Surrogate-model predictions

When the Ta (110)–rutile-structured SiO2 (100) interface is calculated with estimated r2SCAN+rVV10 (remark: this method failed a lab check: a work of adhesion's change between two substrates), the work of separation is 1.37 J/m².

When Ni3N (11-21) with a PdHg (101) overlayer is calculated with estimated r2SCAN+rVV10, the work of separation is 2.71 J/m².